Surrogate-model predictions

Crystal	Method	Remark	Work of separation W_sep [J/m2]
R-3m TlErS2(0001) on P63mc ZnS(0001)A [4H polytype]	ML-estimated r2SCAN+rVV10	-	0.4
Cmcm V2B3(010) on Fm-3m TbN(100)	ML-estimated r2SCAN+rVV10	this method failed a lab check: work of separation	2.6
NdCd(110) (Pm-3m)/Ru2Si(001) (Pnma) interface	ML-estimated r2SCAN+rVV10	-	3.5
P63/mmc Pm(0001) on R-3m KLaS2(0001)	ML-estimated r2SCAN+rVV10	this method failed a lab check: work of separation	0.4
Ce(111) on Zr-ended SrZrO3(101) (orthorhombic perovskite structure)	ML-estimated r2SCAN+rVV10	this method failed a lab check: a work of adhesion's change between two substrates	1.7
P4/mbm V3B2(201) on Fm-3m GeTe(110)	ML-estimated r2SCAN+rVV10	this method failed a lab check: work of separation	2.4
VNi3(101) (I4/mmm)/SrTl(110) (Pm-3m) interface	ML-estimated r2SCAN+rVV10	-	2.8
P-62m Pd2Si(11-21) on I4122 CdAs2(110)	ML-estimated r2SCAN+rVV10	this method failed a lab check: work of separation	1.3
CoAl(111) (Pm-3m)/Nb2Se(001) (C2/m) interface	ML-estimated r2SCAN+rVV10	-	2.5
La(111) bonded to Ga-terminated Ti2GaC(0001) (211 MAX structure)	ML-estimated r2SCAN+rVV10	this method has passed no lab check, and failed one on pairs that react	2.7
P63/mmc Pt2B(0001) on P21/m ZrS3(001)	ML-estimated r2SCAN+rVV10	this method failed a lab check: work of separation	1.2
Mo2GaC(0001) (P63/mmc)/Ga2O3(01-12) (R-3c) interface	ML-estimated r2SCAN+rVV10	this method failed a lab check: work of separation	2.9
Al(001) bonded to TiAl-terminated Ti3AlN(001) (antiperovskite structure)	ML-estimated r2SCAN+rVV10	this method has passed no lab check, and failed one on pairs that react	2.5
TiRu(100) (Pm-3m)/SnSe(100) (Pnma) interface	ML-estimated r2SCAN+rVV10	this method failed a lab check: work of separation	2.4
In(101) (I4/mmm)/FeSn(0001) (P6/mmm) interface	ML-estimated r2SCAN+rVV10	-	2.2
Pt(100) (Fm-3m)/ThNi2(0001) (P6/mmm) interface	ML-estimated r2SCAN+rVV10	-	5.1